Estimates for ideal, clean interfaces

Crystal  Functional  Remark  Ideal work of separation (W_sep) [J m⁻²]
Fm-3m LaH2(110) on R-3m CuInO2(11-20)  ML-r2SCAN+rVV10  this method failed a lab check: work of separation  2.5
film of tetragonal Gd₂BiO₂(103) on tetragonal TiAlN₂(001) [rock salt (100)]  ML-r2SCAN+rVV10  -  1.5
film of cubic LaNi₂(110) on rhombohedral KPrO₂(10-14)  ML-r2SCAN+rVV10  this method failed a lab check: work of separation  0.9
film of InSe(0001) [P-6m2] on cubic GeTe(110)  ML-r2SCAN+rVV10  -  0.3
film of orthorhombic NiSb₂(010) on orthorhombic ZrO₂(210)  ML-r2SCAN+rVV10  this method failed a lab check: work of separation  0.6
film of cubic LiTl(111) on hexagonal YCu₅(0001)  ML-r2SCAN+rVV10  -  2.3
film of cubic NdHg(100) on hexagonal Mg(0001)  ML-r2SCAN+rVV10  -  1.5
film of tetragonal TiAl(101) on orthorhombic LaGaO₃(110)  ML-r2SCAN+rVV10  this method failed a lab check: work of separation  2
film of cubic BaS(100) on cubic SrTiO₃(100)  ML-r2SCAN+rVV10  -  0.7
P42/mnm TaO2(100) on Pm-3n Mo3Si(110)  ML-r2SCAN+rVV10  -  2.5
film of cubic NbO(100) on hexagonal GdInO₃(10-10)  ML-r2SCAN+rVV10  this method failed a lab check: work of separation  2.5
film of cubic TaC(100) on orthorhombic Cu₂SnTe₃(101)  ML-r2SCAN+rVV10  -  1.1